Estimated by a model fitted to DFT

surrogate r2SCAN+rVV10 run on Cu(001) on KTaO3(110) (cubic perovskite structure) (remark: this method failed a lab check: a work of adhesion's change between two substrates) finished: interfacial work of separation = 0.93 J/m²